Approximate values: calculated results with some random noise added.

Note that the approximate r²SCAN (+1/0) level relative to the valence band maximum for the Si_Hf-Si_Hf associate in o-HfO2 (Pca21) is about -0.1 eV.
Using approximate r²SCAN, we find that the (+1/0) level relative to the valence band maximum for the Ca_Al-La_Al associate in α-Al2O3 (remark: the host may rearrange around Ca_Al–La_Al(+1)) is about 0.4 eV.
Using approximate HSE, we find that the (+1/-3) level relative to the valence band maximum for the Nb_Ti-Vac_Ti associate in anatase TiO2 (I41/amd) (remark: the host may rearrange around Nb_Ti–v_Ti(+1)) is about 1.71 eV.
For a system consisting of the F_O-P_Si associate in HfSiO4 (I41/amd), the approximate HSE (0/-4) level relative to the valence band maximum is 6.18 eV.
